Machine-learning estimates, not calculations

Compound  Symmetry  Case  Theory  Result
monoclinic HfO2  -  P on O's site next to Sc on Hf's site  ML-estimated HSE06  binding energy of the complex formed via P_O(+1) + Sc_Hf(-1) → P_O–Sc_Hf(0) 0.59 eV
wurtzite GaN  P63mc  1NN complex of Sn at a site normally held by Ga with the Cl_N substitutional defect  ML-estimated HSE06  binding energy (positive if they attract) (Cl_N(+2) + Sn_Ga(+1) → Cl_N–Sn_Ga(+3)) -1.42 eV